Machine-learning estimates, not calculations

ML-r2SCAN+rVV10 predicts that hexagonal NbSi₂ (10-10) on a cubic BaSnO₃ (110) substrate (remark: this method failed a lab check: work of separation) has a work of separation of 2.56 J/m².
ML-r2SCAN+rVV10 predicts that Pm-3m TmIn3(110) on Immm RbO(011) (remark: this method failed a lab check: work of separation) has a work of separation of 0.69 J/m².